{"compound": "Zr3Ti4V2Tc3", "space_group": "R3, No. 146", "method": "ML-DFT-r2SCAN", "shear modulus [GPa]": 41.2}
{"compound": "AgZnInSe3", "space_group": "P21, No. 4", "method": "ML-DFT-r2SCAN", "shear modulus [GPa]": 17.7}